formula  symmetry  functional  G [GPa]
intermetallic Li₂Rh₉Al  P4/mmm, #123  ML-r2SCAN meta-GGA  92
zinc gallium tantalum nitride Zn₂GaTaN₄  I-42m, #121  ML-r²SCAN+rVV10  74